{"formula": "amorphous Al87Fe13 oxide", "xc": "ML-r2SCAN+rVV10", "remark": "a learned potential made the glass", "elastic modulus (E) [GPa]": 155}
{"formula": "a-Si–B–Al–O–N (29.1 at.% Si, 10.4 at.% B, 2.1 at.% Al, 21 at.% O and 37.4 at.% N)", "xc": "ML-r2SCAN+rVV10", "remark": "a learned potential made the glass", "elastic modulus (E) [GPa]": 171}